Estimates for ideal, clean interfaces

compound	method	remark	work of separation [J/m²]
CuAu(101) on Al-ended Ti2AlC(0001) (211 MAX structure)	ML-estimated r2SCAN+rVV10	this method has passed no lab check, and failed one on pairs that react	2.84
wurtzite-derived Mg<sub>2</sub>PN<sub>3</sub>(100)/rhombohedral ZnPtF<sub>6</sub>(01-12)	ML-estimated r2SCAN+rVV10	-	1.32
tetragonal MoO<sub>2</sub>(101)/orthorhombic Hf<sub>3</sub>AlN(001)	ML-estimated r2SCAN+rVV10	-	3.33
Pnma SrTa2O6(001) on Cmc21 HfGeTe4(010)	ML-estimated r2SCAN+rVV10	-	0.45
MoSi2-type TaNi<sub>2</sub>(110)/hexagonal V<sub>2</sub>AlC(0001)	ML-estimated r2SCAN+rVV10	-	5.14
cubic Nb<sub>3</sub>Ge(110)/D022 NbGa<sub>3</sub>(112)	ML-estimated r2SCAN+rVV10	-	3.64
cubic TaN(100)/cubic LaRh<sub>2</sub>(110)	ML-estimated r2SCAN+rVV10	-	2.84
hexagonal VP(10-10)/cubic NbC(100)	ML-estimated r2SCAN+rVV10	-	2.32
Si-terminated 312 MAX-structured Ti<sub>3</sub>SiC<sub>2</sub>(0001)–CuZn(110) interface	ML-estimated r2SCAN+rVV10	this method has passed no lab check, and failed one on pairs that react	2.69
TaN(11−20) (ε-TaN type)–Li(110) interface	ML-estimated r2SCAN+rVV10	this method has passed no lab check, and failed one on pairs that react	2.15
hexagonal Ti<sub>5</sub>Si<sub>3</sub>(10-10)/cubic CsCl(110)	ML-estimated r2SCAN+rVV10	this method failed a lab check: work of separation	0.79
orthorhombic ZnGeN<sub>2</sub>(010)/cubic ZnSe(110)	ML-estimated r2SCAN+rVV10	-	0.92
Al-terminated aluminium diboride-structured AlB<sub>2</sub>(0001)–Sr(111) interface	ML-estimated r2SCAN+rVV10	this method has passed no lab check, and failed one on pairs that react	1.42
4H SiC(11-20)/rhombohedral ZnSnF<sub>6</sub>(01-12)	ML-estimated r2SCAN+rVV10	-	2.56
tetragonal WSi<sub>2</sub>(001)/rhombohedral CdCl<sub>2</sub>(0001)	ML-estimated r2SCAN+rVV10	this method failed a lab check: work of separation	0.25
P63mc AlN(10-10) on Pnma SrIn2O4(100)	ML-estimated r2SCAN+rVV10	-	2.11
orthorhombic Ir<sub>2</sub>Si(100)/hexagonal LaCu<sub>2</sub>(10-11)	ML-estimated r2SCAN+rVV10	-	3.52
trigonal Sb<sub>2</sub>Te(0001)/hexagonal Co(0001)	ML-estimated r2SCAN+rVV10	-	1.63
cubic FeNi<sub>3</sub>(110)/cubic SnTe(110)	ML-estimated r2SCAN+rVV10	this method failed a lab check: work of separation	2.26
Hf(0001) on ZrO2(001) (tetragonal zirconia structure)	ML-estimated r2SCAN+rVV10	this method failed a lab check: a work of adhesion's change between two substrates	2.6
hexagonal HfB<sub>2</sub>(11-20)/tetragonal ZrO<sub>2</sub>(100)	ML-estimated r2SCAN+rVV10	this method failed a lab check: work of separation	3.34
La-terminated X1 oxyorthosilicate-structured La<sub>2</sub>SiO<sub>5</sub>(010)–Hf(0001) interface	ML-estimated r2SCAN+rVV10	this method failed a lab check: a work of adhesion's change between two substrates	1.86
orthorhombic Fe<sub>3</sub>Al<sub>2</sub>Si<sub>4</sub>(010)/fcc Co(110)	ML-estimated r2SCAN+rVV10	-	4.41
orthorhombic BaBr<sub>2</sub>(001)/orthorhombic TlF(100)	ML-estimated r2SCAN+rVV10	-	0.27
Pm-3m FeCo(110) on I222 Ag2BaSnS4(001)	ML-estimated r2SCAN+rVV10	this method failed a lab check: work of separation	1.83
Cmcm YGe(001) on Fd-3m ZrMo2(110)	ML-estimated r2SCAN+rVV10	-	2.87
hexagonal Mg(0001)/trigonal ZrTe<sub>2</sub>(0001)	ML-estimated r2SCAN+rVV10	-	0.58
tetragonal FePt(100)/monoclinic TaSb<sub>2</sub>(10-1)	ML-estimated r2SCAN+rVV10	-	2.9
Cd(0001) on C(111) (diamond structure)	ML-estimated r2SCAN+rVV10	this method failed its lab check	0.58
cubic ZrRh<sub>3</sub>(100)/orthorhombic PdS<sub>2</sub>(001)	ML-estimated r2SCAN+rVV10	this method failed a lab check: work of separation	2.45
trigonal Ta<sub>2</sub>C(0001)/hexagonal Ho(10-11)	ML-estimated r2SCAN+rVV10	-	3.35
hexagonal HfB<sub>2</sub>(11-20)/hexagonal Be(10-10)	ML-estimated r2SCAN+rVV10	-	4.21